Values estimated by a neural network for real and hypothetical materials (not simulated directly):

[ML-r2SCAN+rVV10] PaBa2RbS5 (space group I4mm): predicted least direct gap with spin-orbit coupling = 1.73 eV
[ML-r2SCAN] RbPb26Se26F (space group Fm-3m): predicted least direct gap with spin-orbit coupling = 0.30 eV
[ML-r2SCAN+rVV10] PdCrN2F7 (space group I-4): predicted least direct gap with spin-orbit coupling = 1.10 eV
[ML-HSE06] TlInBi2O6 (space group R-3): predicted least direct gap with spin-orbit coupling = 3.20 eV
[ML-HSE06] HfSrCl6 (space group P-31m): predicted least direct gap with spin-orbit coupling = 5.29 eV
[ML-r2SCAN] FrScTe2O8 (space group P-3): predicted least direct gap with spin-orbit coupling = 3.71 eV
[ML-r2SCAN+rVV10] PaFrCl6 (space group R-3m): predicted least direct gap with spin-orbit coupling = 2.57 eV
[ML-HSE06] SnScAgSeS2 (space group R-3): predicted least direct gap with spin-orbit coupling = 1.98 eV